Machine-learning estimates, not calculations

Task: estimate the ML-HSE06 hybrid DFT result for a Sr_Hf-Cd_Hf pair in monoclinic HfO₂ in P2₁/c (remark: shallow levels aren't counted).
Answer: transition level above valence band (-2/-4) 2.13 eV

Task: estimate the estimated HSE06 hybrid DFT result for P on C's site next to a vacancy of Si in 4H-SiC in P63mc (remark: shallow levels aren't counted).
Answer: transition level above valence band (-2/-3) 2.78 eV